Predictions of a model fitted to DFT for materials that may not exist

ML-DFT-r2SCAN run on orthorhombic Au3Ge8 (021) surface (Cmmm) finished: surface energy = 0.62 J/m2
ML-r2SCAN with HSE06 band edges run on NiAu2F8 (P21/c), interstitial Au, in the growth that favours it most (remark: further charges may be stable) finished: formation energy with Fermi level in mid gap = 1.76 eV
ML-DFT-r2SCAN run on tetragonal Ca3La2TiSi2Bi4O18 (P42/mcm) finished: electronic permittivity = 4.49
ML-DFT-r2SCAN run on amorphous SiO2/HfO2 with a mixed-oxide dipole layer (75% Al, 25% Ga) (remark: a learned potential made the glass; this method failed a lab check; the HfO2 is largely crystalline) finished: threshold shift = 0.195 V
ML-r2SCAN+rVV10 with HSE06 band edges run on orthorhombic LaYO3(100) contacted by orthorhombic Cu2SnTe3(010) (remark: this method failed a lab check) finished: electron barrier = 3.51 eV
ML-r2SCAN+rVV10 with HSE06 band edges run on cubic GaSb(100) contacted by cubic ZrN(100) (remark: this method failed a lab check) finished: electron barrier = 0.59 eV
ML-r2SCAN+U run on LaZnPuO6 (P-31c) finished: mean electron effective mass = 19.1 m_e
ML-r2SCAN+rVV10 run on Ge0.64O0.21As0.1Te0.05 glass (remark: a learned potential made the glass) finished: density = 4.98 g/cm³
ML-r2SCAN+rVV10 run on As2Ge3 (C2/m) finished: predicted band gap = 0.04 eV
ML-DFT-r2SCAN run on orthorhombic AcPt2Bi (Pnma), neutral Pt vacancy, Pt-rich limit finished: formation energy = 0.69 eV
ML-DFT-r2SCAN run on orthorhombic Mg6NbO8 (100) surface (Cmme) finished: surface energy = 0.96 J/m2
ML-r2SCAN+U, with HSE06's ε∞ run on maricite-type AgMgVO4 finished: static dielectric constant = 11.4
ML-r2SCAN+rVV10 with HSE06 band edges run on film of C-type Lu2Si2O7(110) on ZrO2(100) [P42/mnm] finished: valence offset (film less substrate) = -0.26 eV
ML-HSE06 + spin-orbit coupling run on InP0.8125As0.1875/In0.25Al0.5625Ga0.1875As0.625Sb0.375 heterojunction, coherently strained to (001)-oriented In0.25Ga0.75As (remark: this method failed a lab check) finished: electron barrier from the first layer into the second = 0.65 eV
ML-r2SCAN+rVV10 run on stannite-type Cu2CdGeTe4(001) with a monoclinic MgWO4(010) overlayer (remark: this method failed a lab check) finished: work of separation = 0.40 J/m²
ML-DFT-r2SCAN run on hexagonal Rb2Mo3O9(SeO3) (P63), temp. 300 K finished: isotopically pure lattice thermal conductivity = 1.09 W/(m K)